crystal, space group, functional, "predicted smallest direct band-gap energy Eg,dir [eV]"
orthorhombic InCrSe3, No. 62, ML-r²SCAN, 1.4